R-3m Bi(01-12) on F-43m BeTe(110) by ML-r²SCAN+rVV10 (remark: this method failed a lab check) => work of separation (WoS) 0.2 J m⁻²
MnAl(001) covered by BaZrO3(110) by ML-r²SCAN+rVV10 (remark: this method failed a lab check) => work of separation (WoS) 1.7 J m⁻²
PdTe(10-10) covered by monoclinic BiVO4(010) by ML-r²SCAN+rVV10 (remark: this method failed a lab check) => work of separation (WoS) 0.4 J m⁻²
Sr4P2O(001) covered by 4H SiC(10-10) by ML-r²SCAN+rVV10 (remark: this method failed a lab check) => work of separation (WoS) 1.6 J m⁻²